formula; symmetry; case; theory; remark; result
interface of CdSeTe (Te content 68.75%) with AlSb, (001) orientation, at the in-plane lattice constant of Al0.0625Ga0.9375As0.3125Sb0.6875; -; -; ML-HSE06 with spin–orbit coupling; this method failed a lab check; valence band offset (CdSe0.3125Te0.6875 relative to AlSb) -0.44 eV
trigonal MnZn2Fe9S12 (manganese zinc iron sulfide); P-3m1, No. 164; -; ML-r²SCAN; -; E_f -0.61 eV atom⁻¹
MgIn2S4 (100) [Fd-3m]/KHgF3 (100) [Pm-3m] interface; -; -; ML-r2SCAN+rVV10; this method failed a lab check; ideal work of separation (W_sep) 1.59 J/m²
interface of In0.125Al0.875As0.25Sb0.75 with ZnSe, (001) orientation, at the in-plane lattice constant of In0.875Al0.125As; -; -; ML-HSE06 with spin–orbit coupling; this method failed a lab check; valence band offset (In0.125Al0.875As0.25Sb0.75 relative to ZnSe) 0.87 eV
Cu (111) on Zr-terminated CaZrO3 (010) (orthorhombic perovskite type); -; -; ML-r2SCAN+rVV10; this method failed a lab check; separation work 1.18 J/m²
monoclinic BaGaAlO4 (barium gallium aluminum oxide); C2, No. 5; -; ML-r²SCAN; -; low-frequency dielectric constant 11.0
amorphous Zr64La21Si15 oxide; -; -; ML-r2SCAN+rVV10; a learned potential made the glass; Young's modulus 112 GPa
TiMn15Al5Ir9; I4/mmm; (110) surface; ML-r²SCAN; -; electron work function 4.50 eV
monoclinic Ti13Co4Mo2N4 (titanium cobalt molybdenum nitride); P2, No. 3; -; ML-HSE; -; estimated bandgap energy 0.00 eV
Ti7Mn7CdGa; Pm-3m; -; ML-r²SCAN; -; shear modulus μ 52 GPa
Pm-3n Nb3Pt(110) on Im-3m Ra(100); -; -; ML-r2SCAN+rVV10; this method failed a lab check; ideal work of separation (W_sep) 1.87 J/m²
monolayer MoTe2 on Ti(11-20); -; -; ML-r2SCAN+rVV10 with HSE06 band edges; this method failed a lab check; Schottky barrier to the conduction band 0.82 eV
triclinic Zn2Nb2Se5 (zinc niobium selenide); P1, No. 1; -; ML-r2SCAN+rVV10; -; ωp 0.88 eV
orthorhombic Nd-Pd-Ga compound NdPdGa; Pnma, No. 62; -; ML-r²SCAN; -; K0 93 GPa
hexagonal Zr4GeB7; P-6m2, No. 187; -; ML-GGA-PBEsol; -; electron-phonon resistivity at 300 K 12.8 μΩ cm
rhombohedral Ag4Tc3Fe3Ga2Sc3 (07-72); R-3, No. 148; -; ML-r²SCAN; -; surface formation energy 1.57 J/m²
cubic Zn-Pd compound ZnPd3; Pm-3m, No. 221; -; ML-r²SCAN; -; direction-averaged coefficient of linear thermal expansion (CLTE) at 300 K 14.2 10⁻⁶/K
Y2O3; C2/m; Cl on O's site, in the growth that favours it most; ML-r2SCAN with HSE06 band edges; further charges may be stable; defect formation energy at mid-gap -0.16 eV
HfCo/a-SiO2 interface; -; -; ML-r²SCAN; a learned potential made the glass; W_sep (unrelaxed) 2.39 J/m²
interface of CaSnO3 with CaHfO3, (001) orientation, at the in-plane lattice constant of Y0.5Bi0.5ScO3; -; -; an ML model of a dielectric-dependent hybrid with spin–orbit coupling; this method failed a lab check; conduction band offset (CaHfO3 relative to CaSnO3) 2.19 eV
c-BN (001)–Nb3Te interface; -; -; ML-r²SCAN; -; interface energy 3.52 J/m²
single-layer antimonene in contact with Tl (10-10); -; -; ML-r2SCAN+rVV10; -; Wad (unrelaxed) 0.44 J/m²
rhombohedral RhNb3ScCl3O9; R32, No. 155; -; ML-PBEsol+U; without LO-TO splitting; highest optical phonon frequency at Γ 836 cm⁻¹
monoclinic La-Mg-Ir compound La2Mg2Ir; C2/c, No. 15; -; ML-r²SCAN; -; ωp 2.46 eV
MnRh2S4; Fd-3m; interstitial Rh; ML-r2SCAN+rVV10 with HSE06 band edges; further charges may be stable; transition level ε(+1/0) measured from the VBM 0.95 eV
amorphous Si60Ca40 oxynitride with 18% N; -; -; ML-r2SCAN+rVV10; a learned potential made the glass; Young's modulus 87 GPa
orthorhombic RbMgScF6 (rubidium magnesium scandium fluoride); Cmc2_1, No. 36; -; ML-r²SCAN; -; estimated bandgap energy 7.36 eV
monoclinic CaP3 (calcium phosphide); C2/m, No. 12; -; ML-r²SCAN; -; shear modulus μ 32.5 GPa
rhombohedral Hf4Te3MoO20; R3, No. 146; -; ML-r2SCANh; -; ε_inf 3.74
tetragonal Ru2B25 (ruthenium boride); P-4n2, No. 118; -; ML-r²SCAN; without LO-TO splitting; highest optical phonon frequency at Γ 1121 cm⁻¹
amorphous Nb94Al6 oxide; -; -; ML-r2SCAN+rVV10; a learned potential made the glass; E_form -2.85 eV atom⁻¹
non-crystalline TeO2-In2O3-TiO2 (molar ratio 52.9:17.6:29.4); -; -; ML-r2SCAN+rVV10; a learned potential made the glass; E_form -1.91 eV atom⁻¹